Estimated by a model fitted to DFT

Pm-3n V3Sb(110) on Fm-3m Ca(111); ML-estimated r²SCAN+rVV10; ideal work of separation 2.31 J m⁻²
film of Ni (100) on Ti₂AlN (101̄0); ML-estimated r²SCAN+rVV10; ideal work of separation 3.01 J m⁻²
F-43m GaP(110) on Pm-3m TlBr(100); ML-estimated r²SCAN+rVV10; ideal work of separation 0.44 J m⁻²
film of NbIr₃ (110) on CaZrO₃ (100); ML-estimated r²SCAN+rVV10 (remark: this method failed a lab check: work of separation); ideal work of separation 2.66 J m⁻²